Surrogate-model predictions (not first-principles results):

[ML-r²SCAN] Sc₃Ni₄Sn₂ in P-62m: bare plasma frequency ω_pl = 3.43 eV
[ML-r2SCAN+U] TiTeO5 in I-4 (remark: without LO-TO splitting): maximum zone-center phonon frequency (no LO-TO splitting) = 855 cm^-1
[an ML model of the study of a defect (r2SCAN, against HSE06's band edges)] Ca2SiO4 in P-42m, B on Si's site (remark: further charges may be stable): defect formation energy E_f (E_F at midgap, most favorable chemical potentials) = 0.74 eV
[ML-r²SCAN] amorphous Al74Ga11Sr10Ti5 oxide (remark: a learned potential made the glass): predicted band gap E_g including band-tail states = 3.57 eV
[ML-r²SCAN] La₃SbO₇ in Cmcm, 300 K: lattice thermal conductivity κ_l in the absence of isotopic disorder = 2.51 W/mK
[an ML model of a learned potential] amorphous Al53Sc24Ti12Si11 oxide: mass density = 3.18 g/cm³
[ML-r²SCAN] amorphous Si81Mg12Y7 oxide (remark: a learned potential made the glass): energy of formation per atom = -2.97 eV atom⁻¹
[ML-r2SCAN with HSE06's shift] a-Hf₀.₄₇Al₀.₂₉Ca₀.₁₈Si₀.₀₆O₁.₆₇₅ (remark: a learned potential made the glass; this method failed a lab check): predicted optical band gap (Tauc) = 5.76 eV